Neural-network predictions.

- Cu3 Hg1 O14 Ta4(110) surface [C2/m]: ML-r2SCAN meta-GGA surface energy per unit area 1.17 J/m2
- Ni9 Se8(211) surface [Fm-3m]: ML-r2SCAN meta-GGA surface energy per unit area 0.64 J/m2
- Ag1 Pa1 S4 Sr1(011) surface [Imma]: ML-r2SCAN+rVV10 surface energy per unit area 0.57 J/m2
- Al6 La10 Sb3 Y5(103) surface [I4/mcm]: ML-r2SCAN+rVV10 surface energy per unit area 1.18 J/m2
- In1 Rb1 Te2(100) surface [I4/mcm]: ML-r2SCAN+rVV10 surface energy per unit area 0.29 J/m2
- Mo1 O15 Rb2 Sc6 Te1(01-12) surface [P3]: ML-r2SCAN+rVV10 surface energy per unit area 0.85 J/m2
- FeIO5 [C2/c], (201) surface: ML-r2SCAN meta-GGA surface energy per unit area 0.61 J/m2
- Al3RhO6 [P21/c], (110) surface: ML-r2SCAN+rVV10 surface energy per unit area 1.89 J/m2
- Ge1 In1 Sc1(121) surface [Imma]: ML-r2SCAN meta-GGA surface energy per unit area 0.68 J/m2
- Be1 Lu2 O4(111) surface [Fd-3m]: ML-r2SCAN meta-GGA surface energy per unit area 1.09 J/m2
- Hf1 Mn3 Ta12 V5(11-20) surface [P3m1]: ML-r2SCAN meta-GGA surface energy per unit area 2.65 J/m2
- Bi1 Cs1 K2 Nb2 O8(01-12) surface [P-3m1]: ML-r2SCAN meta-GGA surface energy per unit area 0.35 J/m2
- Bi2 Ge3 Te6(110) surface [Fddd]: ML-r2SCAN+rVV10 surface energy per unit area 0.35 J/m2
- Ag1 As1 Ba1 S3(100) surface [P2_13]: ML-r2SCAN+rVV10 surface energy per unit area 0.45 J/m2
- Au3 P7 Sn1(100) surface [P2_1/m]: ML-r2SCAN meta-GGA surface energy per unit area 0.64 J/m2
- Ag2 La3 Pd1(100) surface [Cmmm]: ML-r2SCAN meta-GGA surface energy per unit area 0.84 J/m2
- Al7 Cr7 Ta3 Ti18(210) surface [Fm-3m]: ML-r2SCAN meta-GGA surface energy per unit area 2.22 J/m2
- Nb3C2HS(101) surface [P-3m1]: ML-r2SCAN+rVV10 surface energy per unit area 1.65 J/m2
- Ca1 Fe1 O1 Se1(530) surface [Cmc2_1]: ML-r2SCAN meta-GGA surface energy per unit area 0.62 J/m2
- Cd4Si2Te2As9 [Cm], (22-1) surface: ML-r2SCAN+rVV10 surface energy per unit area 0.57 J/m2
- Th2 Zn17(10-11) surface [R-3m]: ML-r2SCAN meta-GGA surface energy per unit area 1.28 J/m2
- Hf2 N4 Nb1 Sc1(115) surface [P2/m]: ML-DFT-LDA surface energy per unit area 1.78 J/m2
- Ag8 C7 Ge1 S8 Se8(1-10) surface [P1]: ML-r2SCAN meta-GGA surface energy per unit area 0.16 J/m2
- Mo2 O12 Pd1 Sc3(0001) surface [P-31m]: ML-r2SCAN meta-GGA surface energy per unit area 0.60 J/m2
- Cd1 Li2 Sn2(116) surface [I4_1/amd]: ML-r2SCAN+rVV10 surface energy per unit area 0.71 J/m2
- Al2 Fe3(501) surface [Pmmm]: ML-r2SCAN meta-GGA surface energy per unit area 1.89 J/m2
- Al1 N1 O3(0001) surface [P-31m]: ML-r2SCAN meta-GGA surface energy per unit area 0.48 J/m2
- Cu1 Fe2 Sn1(331) surface [Fm-3m]: ML-r2SCAN meta-GGA surface energy per unit area 1.25 J/m2
- Ca1 Ir1 O6 Ra2(331) surface [Fm-3m]: ML-r2SCAN meta-GGA surface energy per unit area 1.19 J/m2
- LiAl6Ge6 [P6/mmm], (20-23) surface: ML-r2SCAN meta-GGA surface energy per unit area 0.73 J/m2
- Mg2NiSn2 [I41/amd], (213) surface: ML-r2SCAN meta-GGA surface energy per unit area 0.86 J/m2
- Br16 C6 F4 K2 N2(100) surface [P2_1/c]: ML-r2SCAN+rVV10 surface energy per unit area 0.13 J/m2